Machine-learning estimates, not calculations

## bixbyite In2O3, nearest-neighbor pair of a Fe interstitial and a Cu_i interstitial
ML-predicted HSE06 results
remark: shallow levels aren't counted
charge transition level (+3/+2) below the conduction band minimum: 1.07 eV

## α-Al2O3 (space group R-3c), Sb on Al's site next to Sc on Al's site
ML-estimated HSE06 results
remark: shallow levels aren't counted
+2/0 transition level relative to the CBM (downward): 3.59 eV

## β-Ga2O3, As_Ga-In_Ga complex
ML-HSE06 results
remark: shallow levels aren't counted
charge transition level (+2/0) below the conduction band minimum: 1.29 eV

## 2H-MoS2 (space group P63/mmc), first-neighbour pair formed by a single F atom replacing S and a single Cl atom replacing S
ML-estimated HSE06 results
remark: shallow levels aren't counted
charge transition level (0/-1) below the conduction band minimum: 0.05 eV

## C-type Sc2O3, As on the O site next to I at an O site
ML-HSE06 results
remark: shallow levels aren't counted
ε(+1/0) measured down from the conduction band edge: 3.06 eV

## litharge-type SnO, Si_Sn-V_Sn complex
ML-estimated HSE06 results
remark: shallow levels aren't counted
0/-1 level below the conduction band minimum: 0.51 eV

## wurtzite BeO, vacancy of Be next to interstitial Cu
estimated HSE06 results
remark: shallow levels aren't counted
-1/-3 transition level relative to the CBM (downward): 0.43 eV

## bulk 2H-WS2, sodium at a tungsten site paired with yttrium substituting for tungsten
ML-estimated HSE06 results
remark: shallow levels aren't counted
-1/-2 level below the conduction band minimum: 0.61 eV

## monoclinic ZrO2, substitutional Ca on the Zr site adjacent to Re on the Zr sublattice
ML-predicted HSE06 results
remark: shallow levels aren't counted
CBM-referenced depth of ε(0/-1): 2 eV

## cubic diamond (C), B replacing a C atom next to Bi replacing a C atom
ML-predicted HSE06 results
remark: shallow levels aren't counted
E_C − ε(+1/0): 4.41 eV

## B3 AlAs, N on the As sublattice next to the Al monovacancy
ML-HSE06 results
remark: shallow levels aren't counted
E_C − ε(-1/-2): 1.09 eV

## Hf0.5Zr0.5O2 in hafnia's polar orthorhombic form, with Hf and Zr in alternate (001) planes, Ba atom occupying a Hf site paired with Ta in place of one Hf atom
surrogate HSE06 results
remark: shallow levels aren't counted
charge transition level (-2/-3) below the conduction band minimum: 0.27 eV

## rutile TiO2, potassium in place of one titanium atom next to nitrogen at an oxygen site
ML-predicted HSE06 results
remark: shallow levels aren't counted
transition level below conduction band (+4/+2): 2.25 eV

## wurtzite ZnO, complex of the C_O substitutional defect and Ga occupying one Zn site at nearest-neighbour separation
surrogate HSE06 results
remark: shallow levels aren't counted
distance of the +3/+1 level below the conduction band: 2.31 eV

## β-Si3N4 (space group P63/m), lanthanum at a silicon site paired with substitutional titanium on the silicon sublattice
estimated HSE06 results
remark: shallow levels aren't counted
transition level below conduction band (0/-1): 4.48 eV

## zinc-blende CdTe, Cd vacancy adjacent to the Mg_Cd substitutional defect
estimated HSE06 results
remark: shallow levels aren't counted
depth of the 0/-2 level below the CBM: 0.9 eV

## hexagonal GaN, single Sb atom replacing Ga and Nb substituting for Ga side by side
surrogate HSE06 results
remark: shallow levels aren't counted
ε(+2/+1) measured down from the conduction band edge: 0.2 eV

## cubic BAs, Cl_As substitution next to tungsten substituting for boron
surrogate HSE06 results
remark: shallow levels aren't counted
depth of the +1/0 level below the CBM: 0.62 eV

## wurtzite AlN, Ba_Al-Sc_Al complex
estimated HSE06 results
remark: shallow levels aren't counted
energy of the 0/-1 transition below the conduction band bottom: 4 eV

## bixbyite Y2O3, nearest-neighbor pair of a fluorine atom occupying an oxygen site and beryllium substituting for yttrium
ML-HSE06 results
remark: shallow levels aren't counted
transition level below conduction band (-1/-2): 0.26 eV

## hexagonal La2O3 (space group P-3m1), boron at a lanthanum site paired with an oxygen atom at an interstitial site
ML-HSE06 results
remark: shallow levels aren't counted
charge transition level (-2/-4) below the conduction band minimum: 0.42 eV

## zinc-blende ZnS, complex of interstitial C and one Te atom in place of a host S atom at nearest-neighbour separation
ML-estimated HSE06 results
remark: shallow levels aren't counted
E_C − ε(-1/-2): 0.63 eV

## SiGe, ordered as zinc blende (the real alloy is random), Ag_Si substitution next to Si at a Ge site
ML-HSE06 results
remark: shallow levels aren't counted
-1/-2 level below the conduction band minimum: 0.14 eV

## 4H-SiC, Al at a site normally held by Si with F occupying one C site as its nearest neighbour
ML-estimated HSE06 results
remark: shallow levels aren't counted
transition level below conduction band (+2/0): 1.58 eV